ML estimates for possibly hypothetical materials.

When rhombohedral Tl₂MnSrBr₆ in R3̄ is calculated with ML-r²SCAN+U+rVV10, the electron effective mass m* is 0.81 m0.

When orthorhombic P₂O₅ in Cmcm is calculated with ML-DFT (r2SCAN), the electron effective mass m* is 0.56 m0.

We ran ML-r²SCAN+rVV10 on triclinic C₂₅H₃₅NO₄ in P1 and found that its electron effective mass m* is 11.1 m0.

When triclinic C₁₆H₁₂F₃NO₄S in P1̄ is calculated with ML-r²SCAN+rVV10, the electron effective mass m* is 9.8 m0.